About these data: all values are estimated by a machine-learned model of the named method and are neither calculated nor measured. Some random noise has been added.

The entry for Co occupying one Sc site directly beside Br substituting for O in bixbyite Sc2O3 records the estimated HSE06 binding energy (separated minus paired, all defects neutral) as 1.4 eV.
The entry for Pd at an interstitial site next to one Ag atom in an interstitial position in cubic BN records the estimated HSE06 neutral-state binding energy as 3.05 eV.
As for C (Fd-3m) containing Cr on the C sublattice and an extra Fe atom between lattice sites as nearest neighbours, the association energy (energy released on pairing, with all species neutral) with estimated HSE06 comes out at about 5.03 eV.
Estimated pairwise binding energy for a complex of a single Nb atom replacing B and Y substituting for B at nearest-neighbour separation in BN (P63/mmc) (remark: all defects neutral) (estimated HSE06): about 1.5 eV.
We report the estimated HSE06 pair stabilization energy (energy saved by combining two neutral defects into a neutral complex) for the nearest-neighbour configuration of an interstitial Sc atom and N occupying one S site in bulk 2H-WS2 as 2.6 eV.
At the estimated HSE06 level, the pair dissociation energy (energy needed to split the neutral pair into isolated neutral defects) for interstitial S paired with Ti occupying one B site at nearest-neighbour distance in cubic BN is 4.2 eV.
Using estimated HSE06, we find that the binding energy for a single Sc interstitial and As on the F sublattice in adjacent positions in the fluorite CaF2 lattice (remark: all defects neutral) is about 4.2 eV.
Estimated HSE06 binding energy (neutral pair relative to its separate neutral parts, positive if bound) for the F_S substitutional defect adjacent to the F-on-S substitution in zinc-blende ZnS: about 0.7 eV.
Going by estimated HSE06, the binding energy (separated minus paired, all defects neutral) for one Sb atom in place of a host Y atom immediately neighbouring one Sc atom in an interstitial position in bixbyite Y2O3 should be 2.80 eV.
